Machine-learning estimates, not calculations

compound & case & method & result \\
\hline
baddeleyite-type hafnia & pair made of Na in an interstitial position and a Sc dopant on a Hf site & ML-predicted HSE06 & pairing energy for Sc$_{\mathrm{Hf}}$′ + Na$_{\mathrm{i}}^{×}$ → (Sc$_{\mathrm{Hf}}$-Na$_{\mathrm{i}}$)′ (> 0 is attractive) 0.35 eV \\
4H-silicon carbide & pair made of F in an interstitial position and a Sb dopant on a C site & ML-HSE06 & pairing energy for E$_{F}$ at the CBM (> 0 is attractive) 0.88 eV \\